Properties predicted by machine learning.

When SiAgPo2Ge2 (C2/m, No. 12) is calculated with ML-HSE06 hybrid DFT, the predicted bandgap energy is 0.00 eV. When the (12-32) facet of Li6MoNi2 (R-3m, No. 166) is calculated with ML-r2SCAN meta-GGA, the specific surface energy is 0.67 J m-2. We ran ML-r2SCAN meta-GGA on the (111) surface of YOI (P4/nmm) and found that its E_vac − E_VBM is 5.70 eV. We ran ML-r²SCAN+rVV10 on the TaRhTe4 homobilayer (remark: this method failed a lab check) and found that its reversible work of separation per unit interface area is 0.356 J m-2. We ran ML-r²SCAN+U on a learned potential's paths on migration of the O interstitial in Ca6Co3FeO12 (C2, No. 5) (ion charge: -2, path: the easiest) and found that its activation energy for migration is 0.96 eV. When Sn at infinite dilution in zirconium (Pm-3n, No. 223) is calculated with ML-r2SCAN meta-GGA, the heat of solution ΔH_sol from the pure element is -1.50 eV. We ran ML-r²SCAN with HSE06 band edges on ScSb on a BAs(001) substrate (remark: this method failed a lab check) and found that its n-type Schottky barrier height is 1.12 eV. We ran ML-r²SCAN+rVV10 on the (001) facet of Zn3GaAsS3 (Pmm2, No. 25) and found that its specific surface energy is 0.77 J m-2.